Output of a DFT surrogate for real and hypothetical materials (not calculations):

ML-PBEsol with spin–orbit coupling gives Ba11Mg11Ag5Sn6 [Immm] a resistivity at 300 K of 134 μΩ cm.